Output of a DFT surrogate for real and hypothetical materials (not first-principles results):

We ran ML-r²SCAN on Ba4Sb2SiS11 (Cmc21) and found that its r2SCAN electronic dielectric constant is 5.60.
We ran ML-HSE06 on an Er-for-Cd substitution (ErCd) in tetragonal CdAg2GeSe4 (#121) (remark: further charges may be stable; 4f levels left out) and found that its (+/0) thermodynamic transition level above the valence band edge is 0.83 eV.
When the Cu(111)–TiSi2(010) (C54 structure) interface is calculated with ML-r²SCAN+rVV10 (remark: this method failed a lab check), the work of separation is 3.07 J/m².
We ran ML-r²SCAN+rVV10 on R-3m PtTe(0001) on F-43m GaAs(110) (remark: this method failed a lab check) and found that its work of separation is 0.35 J/m².
We ran ML-r²SCAN on the (001) surface of YPt2GeSi (P4/nmm) and found that its surface formation energy is 1.49 J/m².
When Ca2Bi10O17 (P1) (at 300 K) is calculated with ML-r²SCAN+rVV10, the k_L (no isotope scattering) is 0.95 W m-1 K-1.
When monoclinic RaLi3Sb2 (#5) is calculated with ML-r²SCAN, the estimated band gap is 0.41 eV.
We ran ML-r²SCAN on monoclinic SnZnCu2Te2S2 (#5) and found that its r2SCAN electronic dielectric constant is 12.3.